Surrogate-model predictions

Formula, Theory, Remark, Result
cubic ZnS (110)/orthorhombic TcP₃ (100) stack, ML-r²SCAN+rVV10, -, work of interfacial separation 1.24 J/m^2
Hf(0001) on MoN(10−11) (δ-MoN structure), ML-r²SCAN+rVV10, "this method has passed no lab check, and failed one on pairs that react", work of separation (WoS) 4.68 J/m^2
oP₁₀-CrB₄ (101)/cubic La (100) stack, ML-r²SCAN+rVV10, -, work of interfacial separation 3.59 J/m^2
cubic Sr₃SnO (100)/cubic TaN (100) stack, ML-r²SCAN+rVV10, -, work of interfacial separation 1.31 J/m^2